# Learned estimates of DFT results for materials that may not exist

## interface between Ba(110) and TiO2-terminated SrTiO₃(001)
ML-r2SCAN+rVV10 with HSE06 band edges results
electron barrier: -0.2 eV